# Surrogate-model predictions for real and hypothetical materials (not simulated directly)

Calculations on ordered Si0.5Ge0.5MgN2 (Pmn21, orthorhombic) with ML-r2SCAN yield a heat of formation of -0.99 eV/atom.

With ML-r2SCAN, we obtain for ZnRhTa (P4/mmm, tetragonal) a heat of formation of -0.41 eV/atom.

With ML-r2SCAN+rVV10, we obtain for C12H12GdLiO12 (C2221, orthorhombic) a heat of formation of -0.98 eV/atom.

With ML-r2SCAN, we obtain for Ni10ScMg2Ge8N2 (I4/mmm, tetragonal) a heat of formation of -0.35 eV/atom.